Output of a DFT surrogate for real and hypothetical materials (not simulated directly).

Sr2GdCu2GaO7 (space group Ima2) was studied in ML-DFT-r2SCAN, where its ε(0) equals 15.2.
Y3AsO7 (space group No. 2) was studied in ML-DFT-r2SCAN, where its ε(0) equals 18.2.
Cs4HgNi3F12 (space group No. 157) was studied in ML-r²SCAN+U and HSE06, where its ε(0) equals 7.2.
Within ML-r²SCAN and HSE06, Ba35ZnO36 (space group No. 156) is found to have an ε(0) of 27.9.
VP2O6 (space group No. 12) was studied in ML-DFT-r2SCAN, where its ε(0) equals 5.54.
Within ML-DFT-r2SCAN, Eu(OH)At (space group No. 62) is found to have an ε(0) of 10.7.
Within ML-DFT-r2SCAN, Nd4N2Te3 (space group No. 15) is found to have an ε(0) of 20.6.
Rb3Zr2CuF13 (space group No. 15) was studied in ML-r²SCAN and HSE06, where its ε(0) equals 8.2.
V2NiPt2WF22 (space group No. 136) was studied in ML-r²SCAN+U and HSE06, where its ε(0) equals 4.94.
Sr2DyTaO6 (space group No. 14) was studied in ML-r²SCANh, where its ε(0) equals 26.6.
Ca2Mg3W4O14 (space group No. 2) was studied in ML-DFT-r2SCAN, where its ε(0) equals 16.6.
Al2GeO4(OH)2 (space group No. 15) was studied in ML-DFT-r2SCAN, where its ε(0) equals 7.5.